Values estimated by a neural network for possibly hypothetical materials (not calculations)

| Compound | Method | Remark | Density ρ [g cm⁻³] |
|---|---|---|---|
| melt-quenched amorphous Fe-C-Nb (19 at.% C and 5 at.% Nb, balance Fe) | ML-r²SCAN | a learned potential made the glass | 7.5 |
| amorphous Si86Al9B5 oxide | ML-r2SCAN+rVV10 | a learned potential made the glass | 2.2 |
| amorphous Hf85Te11La4 oxide | ML-r2SCAN+rVV10 | a learned potential made the glass | 8.8 |
| amorphous Ta82Ni12Si6 | ML-r²SCAN | a learned potential made the glass | 15.2 |
| amorphous Hf57Al43 oxynitride with 28% N | ML-r2SCAN+rVV10 | a learned potential made the glass | 7.5 |
| glassy Te-Se-Sb-Ge (16 at.% Se, 12 at.% Sb and 4 at.% Ge, balance Te) | ML-r2SCAN+rVV10 | a learned potential made the glass | 5.6 |
| melt-quenched amorphous Fe-Al-Zr-Ta (35 at.% Al, 17 at.% Zr and 10 at.% Ta, balance Fe) | ML-r²SCAN | a learned potential made the glass | 6.9 |
| glassy Si26Mg19.6O19.6N34.8 | ML-r2SCAN+rVV10 | a learned potential made the glass | 2.9 |
| melt-quenched amorphous Sc-Co-Cr (41 at.% Co and 13 at.% Cr, balance Sc) | ML-r²SCAN | a learned potential made the glass | 5.1 |
| amorphous Nb35Sb35Te21Se9 | ML-r2SCAN+rVV10 | a learned potential made the glass | 6.4 |
| glassy Hf24.6Ba17.8O38.6N19 | ML-r2SCAN+rVV10 | a learned potential made the glass | 7.4 |
| glassy (Hf0.67Te0.33)O2 | ML-r2SCAN+rVV10 | a learned potential made the glass | 7.8 |
| glassy zinc sodium phosphorus zirconium oxide (Zn0.59Na0.22P0.11Zr0.08O1.135) | ML-r2SCAN+rVV10 | a learned potential made the glass | 4.5 |
| melt-quenched amorphous Fe-Co-Ta-B (22 at.% Co, 11 at.% Ta and 9 at.% B, balance Fe) | ML-r²SCAN | a learned potential made the glass | 9.3 |
| glassy tantalum silicon aluminum oxide (Ta0.56Si0.28Al0.16O2.2) | ML-r2SCAN+rVV10 | a learned potential made the glass | 5.5 |
| glassy tantalum hafnium oxide (Ta0.69Hf0.31O2.345) | ML-r2SCAN+rVV10 | a learned potential made the glass | 8.1 |
| melt-quenched amorphous Fe-Ir-B (43 at.% Ir and 13 at.% B, balance Fe) | ML-r²SCAN | a learned potential made the glass | 13.3 |
| glassy Te-Ge-Zn (37 at.% Ge and 15 at.% Zn, balance Te) | ML-r2SCAN+rVV10 | a learned potential made the glass | 5.4 |
| glassy Na38.5Al21.7O15.9N23.9 | ML-r2SCAN+rVV10 | a learned potential made the glass | 2.7 |
| glassy Te-Ge-Si (31 at.% Ge and 8 at.% Si, balance Te) | ML-r2SCAN+rVV10 | a learned potential made the glass | 5.2 |
| melt-quenched amorphous Ni-B-Hf-C (10 at.% B, 7 at.% Hf and 5 at.% C, balance Ni) | ML-r²SCAN | a learned potential made the glass | 9.5 |
| glassy Ge-Te-Ag-S (20 at.% Te, 17 at.% Ag and 5 at.% S, balance Ge) | ML-r2SCAN+rVV10 | a learned potential made the glass | 6.0 |
| melt-quenched amorphous Co-B-Si-Ti (9 at.% B, 6 at.% Si and 3 at.% Ti, balance Co) | ML-r²SCAN | a learned potential made the glass | 8.2 |
| amorphous N54Hf46 oxynitride with 18% N | ML-r2SCAN+rVV10 | a learned potential made the glass | 6.6 |
| glassy Ge-Sn-Te-S (29 at.% Sn, 24 at.% Te and 15 at.% S, balance Ge) | ML-r2SCAN+rVV10 | a learned potential made the glass | 5.4 |
| glassy phosphorus yttrium boron oxide (P0.54Y0.25B0.21O2.04) | ML-r2SCAN+rVV10 | a learned potential made the glass | 3.1 |
| amorphous Zn51Bi35Ga11Ta3 oxide | ML-r2SCAN+rVV10 | a learned potential made the glass | 7.1 |
| glassy boron tantalum tin oxide (B0.48Ta0.34Sn0.18O1.93) | ML-r2SCAN+rVV10 | a learned potential made the glass | 5.1 |
| glassy niobium lanthanum oxide (Nb0.73La0.27O2.23) | ML-r2SCAN+rVV10 | a learned potential made the glass | 5.0 |
| amorphous As70Zn23Te7 oxide | ML-r2SCAN+rVV10 | a learned potential made the glass | 4.5 |
| amorphous As12Ge7Te69Sb12 | ML-r2SCAN+rVV10 | a learned potential made the glass | 5.6 |
| glassy W25.7B2.9O51.4N20 | ML-r2SCAN+rVV10 | a learned potential made the glass | 6.7 |